Machine-learning estimates, not calculations

| Formula | Symmetry | System | Method | Binding energy (positive if they attract) (Fe_Al(+1) + Y_Al(0) → Fe_Al–Y_Al(+1)) [eV] |
|---|---|---|---|---|
| α-Al2O3 | R-3c | nearest-neighbor pair of an Y_Al substitution and Fe in place of one Al atom | estimated HSE06 | 0.34 |